A fitted model's guesses (not first-principles results).

Compound; Space group; System; Theory; Remark; Result
Sn2Ti3O8(01-15); R-3m, no. 166; -; ML-DFT (r2SCAN); -; surface energy per unit area 0.43 J m⁻²
CdMg4Po5(1 0 3); I-4, no. 82; -; ML-r²SCAN+rVV10; -; surface energy per unit area 0.42 J m⁻²
RaBa7B8O20(11-22); P-6m2, no. 187; from the bulk band edges; ML-r²SCAN+U; -; E_vac − E_VBM 4.71 eV
Rh; Fm-3m; dilute Pt solute; ML-DFT (r2SCAN); -; dissolution energy from the elemental solute -0.08 eV
In0.125Al0.3125Ga0.5625As0.375P0.625/In0.5625Al0.4375As0.5Sb0.5 heterostructure, strained to InP (001); -; -; ML-HSE06 + spin-orbit coupling; this method failed a lab check; band offset VBM(first layer) − VBM(second layer) -0.54 eV
Rb13Si3Ag2P9; Cc, no. 9; -; ML-r²SCAN+rVV10; -; ΔEf -0.53 eV/atom
Al2PAs; P-4m2, no. 115; aluminum diffusing interstitially, ion charge: 3, path: the easiest; ML-r²SCAN+rVV10 on a learned potential's paths; -; migration energy ΔEm 1.09 eV
Tm4B6O15; C2/c, no. 15; -; ML-DFT (r2SCAN); -; electron effective mass m* 1.73 m0
glassy (HfO2)0.84(ZrO2)0.11(SiO2)0.05; -; -; ML-r²SCAN+rVV10; a learned potential made the glass; energy of formation from the elements -3.69 eV/atom
VSn2Sr3O9; Cm, no. 8; -; ML-r²SCAN+U; -; electron effective mass m* 5.4 m0
CdCaSr2As2Se; R3m, no. 160; neutral selenium vacancy (VSe), Se-rich; ML-DFT (r2SCAN); -; defect formation enthalpy ΔHf 5.22 eV
cubic lithium iodide (100)/cubic germanium telluride (100) stack, coincidence cell 2; -; -; ML-r²SCAN+rVV10 with HSE06 band edges; -; band offset VBM(film) − VBM(substrate) -1.97 eV
InHg2B7Sb8Te2; R3m; N on Sb's site; ML-r²SCAN+rVV10 with HSE06 band edges; further charges may be stable; trap level Et − Ev (0/-) 0.37 eV
PtMn2Zr; Pmmn, no. 59; -; ML-DFT (r2SCAN); -; estimated electronic band gap 0.00 eV
Cr4Ga2WO12; R-3m; -; ML-r²SCAN, with HSE06's ε∞; -; static relative permittivity 15.4
Ba2Au; I4/mmm; -; ML-rev-vdW-DF2; -; estimated electronic band gap 0.00 eV
ML phosphorene/platinum(110) interface; -; -; ML-r²SCAN+rVV10; -; rigid work of separation 3.75 J m⁻²
CoMn19O20; C2/m, no. 12; -; ML-r²SCAN+U; -; elastic shear modulus 67 GPa
Ga2Al9Sc3Y10; Pmm2, no. 25; -; ML-DFT (r2SCAN); -; plasma energy 1.95 eV
PaBiK2O6(1 1 0); P23, no. 195; -; ML-DFT (r2SCAN); -; E_vac − E_VBM 5.62 eV
amorphous Sn57Zn29Ga14 oxide; -; -; ML-r²SCAN+rVV10; a learned potential made the glass; energy of formation from the elements -1.74 eV/atom
cubic strontium titanate (100)/monoclinic bismuth diselenide (100) stack; -; -; ML-r²SCAN+rVV10 with HSE06 band edges; -; band offset VBM(film) − VBM(substrate) -2.04 eV
indium phosphide (InP); P63mc, no. 186; substitutional vanadium impurity at the indium site; an ML model of the study of a defect (r²SCAN, against HSE06's band edges); further charges may be stable; ΔHf of the defect at EF = E_VBM + Eg/2 in its most favorable growth limit 1.49 eV
4H-SiC(0001) contacted by TiRu; -; -; ML-r²SCAN with HSE06 band edges; this method failed a lab check; n-type barrier height 1.34 eV